Surrogate-model predictions

formula	space group	case	method	remark	result
hexagonal La2O3	-	tantalum at a lanthanum site beside carbon on the oxygen site	ML-estimated HSE06	shallow levels aren't counted	transition level for +2/+1 relative to the VBM 2.98 eV
wurtzite GaN	P63mc	Hf on Ga's site next to interstitial Ga	ML-estimated HSE06	shallow levels aren't counted	ε(+2/0) − E_V 2.83 eV
rock-salt MgO	-	I_O-Sc_Mg pair	ML-HSE06	-	binding energy (positive if they attract) (I_O(-1) + Sc_Mg(+1) → I_O–Sc_Mg(0)) 1.1 eV
zinc-blende GaSb	-	substitutional Ga on the Sb site directly beside a single C interstitial	estimated HSE06	-	defect-pair binding energy for Ga_Sb(-2) + C_i(0) → Ga_Sb–C_i(-2) 0.82 eV
SiC	F-43m	Ru_Si–V_Si complex in charge state 0, 3C	estimated r2SCAN	-	long-range migration barrier 4.93 eV
zinc-blende ZnS	-	vacancy-assisted Li on Zn sites (with V_Zn) [-3]	surrogate r2SCAN	-	rate-limiting migration barrier 1.19 eV
wurtzite AlN	P63mc	nearest-neighbor pair of La on the Al site and Hf at an Al site	estimated HSE06	-	binding energy of the pair in charge state 0 0.38 eV
bulk 2H-MoS2	-	nearest-neighbor pair of a Li interstitial and Y replacing a Mo atom	estimated HSE06	-	binding energy for Y_Mo(-2) + Li_i(+1) → Y_Mo–Li_i(-1) 0.85 eV